formula	functional	remark	result
I-42d CuAlS2(110) on R-3m SrCN2(11-20)	ML-r²SCAN+rVV10 with HSE06 band edges	-	valence offset (film less substrate) 1.3 eV
In0.5Ga0.5P/ZnSe interface grown on ZnS(001)	ML-HSE06 + spin-orbit coupling	this method failed a lab check	electron barrier from the first layer into the second 0.1 eV